Estimated by a model fitted to DFT

1. Pbcn FeAl3Si2(110) on Fm-3m Al(111): surrogate r2SCAN+rVV10 work of separation 2.1 J/m²
2. cubic NbC(100)/cementite-type Cr₃C(010) junction: surrogate r2SCAN+rVV10 work of separation 4.6 J/m²
3. cubic CoSi(100)/tetragonal TiAl(110) junction: surrogate r2SCAN+rVV10 work of separation 3.5 J/m²
4. P6/mmm CoSn(20-21) on Fm-3m Ir(100): surrogate r2SCAN+rVV10 work of separation 4.2 J/m²
5. F-43m ZnS(110) on P-4m2 HgCdTe2(100) [zincblende (110)]: surrogate r2SCAN+rVV10 work of separation 0.3 J/m²
6. body-centered cubic Mo(100)/tetragonal HfSiS(001) junction: surrogate r2SCAN+rVV10 work of separation 2.4 J/m²
7. Cmcm ZrSi2(001) on F-43m CdSe(110): surrogate r2SCAN+rVV10 (remark: this method failed a lab check: work of separation) work of separation 0.9 J/m²
8. orthorhombic perovskite-type LaGaO₃(120)/Ni(001) interface: surrogate r2SCAN+rVV10 (remark: this method failed a lab check: a work of adhesion's change between two substrates) work of separation 1.8 J/m²
9. sillenite-type Bi₁₂GeO₂₀(100)/cubic FeSi(100) junction: surrogate r2SCAN+rVV10 work of separation 1.7 J/m²
10. body-centered cubic Na(110)/orthorhombic SrN₆(001) junction: surrogate r2SCAN+rVV10 (remark: this method failed a lab check: work of separation) work of separation 0.4 J/m²
11. Fm-3m Ag(100) on P4/nmm LaOCl(001): surrogate r2SCAN+rVV10 (remark: this method failed a lab check: work of separation) work of separation 0.5 J/m²
12. B2 TlCl(110)/cubic CuI(110) junction: surrogate r2SCAN+rVV10 work of separation 0.3 J/m²
13. rhombohedral MoS₂(0001)/cubic PbTe(111) junction: surrogate r2SCAN+rVV10 work of separation 0.3 J/m²
14. trigonal Sc₂C(0001)/face-centered cubic Pd(110) junction: surrogate r2SCAN+rVV10 work of separation 4.6 J/m²
15. body-centered cubic W(110)/hexagonal YSi₂(101̄1) junction: surrogate r2SCAN+rVV10 work of separation 3.7 J/m²
16. cubic Nb₃Ge(111)/InSe(0001) [P6₃/mmc] junction: surrogate r2SCAN+rVV10 (remark: this method failed a lab check: work of separation) work of separation 2 J/m²